CaSrSn4Zn2 (P-6m2, no. 187) | ML-r²SCAN | rigidity modulus: 21.5 GPa
Lu2Si3O3N4 (P-42_1m, no. 113), (101) face | ML-r²SCAN | surface formation energy: 1.89 J/m2
NbAsO4 (P-1, no. 2) | ML-r²SCAN (remark: without LO-TO splitting) | top zone-centre optical mode: 929 cm-1
HfSmSi (Fmmm, no. 69) | ML-r²SCAN | intraband plasma frequency: 2.78 eV
SrZr(PO4)2 (P-1, no. 2), Nb incorporated on the Zr sublattice | ML-HSE (remark: further charges may be stable) | ε(0/-) − Ev: 4.57 eV
Dy2RuCd2 (I4/mmm, no. 139) | ML-r²SCAN (remark: 4f levels left out) | estimated bandgap energy: 0.00 eV
Cd3Ga2As2Se2S (Imm2, no. 44), (130) face, from the bulk band edges | ML-HSE | valence band maximum below the vacuum level: 5.71 eV
ZnPdPt2O6 (Cmmm, no. 65) | ML-r²SCAN | bulk modulus B: 216 GPa
non-crystalline Al0.86Zr0.14O1.57 | ML-r²SCAN+rVV10 (remark: a learned potential made the glass) | material density: 3.59 g/cc
Ba3PdZn2 (P-6m2, no. 187) | ML-r²SCAN | formation energy from the elements: -0.30 eV atom⁻¹
GaOF (Pmmn, no. 59), S incorporated on the F sublattice | ML-r²SCAN+rVV10 with HSE06 band edges (remark: further charges may be stable) | ε(0/-) − Ev: 3.00 eV
MgAg3Ge3BO10 (I-4, no. 82) | ML-HSE | estimated bandgap energy: 2.65 eV